Estimates for ideal, clean interfaces

face-centered cubic nickel (110)/wurtzite-stannite Cu2MgSiS4 (010) junction by estimated r2SCAN+rVV10 (remark: this method failed a lab check: work of separation) => work of separation 1.72 J/m²
γ-Mg2GeO4 (110)/cubic germanium telluride (110) junction by estimated r2SCAN+rVV10 => work of separation 1.35 J/m²
hexagonal yttrium fluorosulfide (10-10)/cubic copper tantalum selenide (110) junction by estimated r2SCAN+rVV10 => work of separation 0.5 J/m²
rhombohedral RbLuSe2 (0001)/orthorhombic Ba2ZnBi2 (110) junction by estimated r2SCAN+rVV10 => work of separation 0.6 J/m²
hexagonal cadmium selenide (10-10)/wurtzite copper(I) iodide (10-10) junction by estimated r2SCAN+rVV10 => work of separation 0.65 J/m²
cubic ScPt (111)/Cu3Au-type VIr3 (111) junction by estimated r2SCAN+rVV10 => work of separation 3.78 J/m²
silica (100) (I-42d)/B1 potassium iodide (100) junction by estimated r2SCAN+rVV10 => work of separation 0.75 J/m²
P4/mmm MnPd(101) on Pa-3 FeS2(100) by estimated r2SCAN+rVV10 (remark: this method failed a lab check: work of separation) => work of separation 1.92 J/m²
trigonal Ti6O (0001)/rhombohedral antimony (0001) junction by estimated r2SCAN+rVV10 => work of separation 1.95 J/m²
I4/mmm TaNi2(001) on I4/mcm Hf2Si(101) by estimated r2SCAN+rVV10 => work of separation 4.48 J/m²
barium (110)/Ta-terminated tungsten carbide-structured tantalum nitride (10−12) by estimated r2SCAN+rVV10 (remark: this method has passed no lab check, and failed one on pairs that react) => work of separation 1.9 J/m²
tetragonal iron palladium (101)/L21 Co2FeGa (100) junction by estimated r2SCAN+rVV10 => work of separation 3.66 J/m²
tetragonal Ti4O5 (101)/hexagonal Pt2Si3 (0001) junction by estimated r2SCAN+rVV10 => work of separation 3.59 J/m²
orthorhombic hafnium monosilicide (001)/titanium dioxide (101) (I4_1/amd) junction by estimated r2SCAN+rVV10 (remark: this method failed a lab check: work of separation) => work of separation 1.32 J/m²
Fd-3m ZnGa2O4(100) on Fm-3m LiF(100) by estimated r2SCAN+rVV10 => work of separation 0.48 J/m²
gallium (010)/zinc tungstate (010) by estimated r2SCAN+rVV10 (remark: this method failed a lab check: a work of adhesion's change between two substrates) => work of separation 0.54 J/m²